The following values are all machine-learning estimates of the named functional's results, rather than calculations or measurements. Some random noise has been added.

The neutral binding energy (referenced to the two isolated neutral defects, positive if pairing is favoured) for Hf on the Ge sublattice adjacent to a single C atom replacing Ge in SiGe (F-43m), according to ML-HSE06, is 0.7 eV.
For an extra Fe atom between lattice sites and one As atom in place of a host Ge atom on neighbouring sites in germanium, we find the ML-HSE06 pair binding energy (energy of the isolated neutral defects minus that of the neutral pair) to be about 0.3 eV.
The value we adopt for the ML-HSE06 neutral binding energy (referenced to the two isolated neutral defects, positive if pairing is favoured) of the Co_i defect with Mo on the Ge sublattice as its nearest neighbour in Ge (Fd-3m) is 1.6 eV.
Estimated interstitial binding energy (relative to the existing neutral cluster and a distant neutral interstitial, positive if bound) for a monovacancy with one Be substituted in its first shell in germanium after capturing the Fe_i defect (ML-HSE06): 3.3 eV.
